# Output of a DFT surrogate for possibly hypothetical materials (not first-principles results)

## SrCa6La2Al6Si6 (space group Immm)
ML-r2SCAN results
Im ε_inter at ħω = 2 eV: 15.6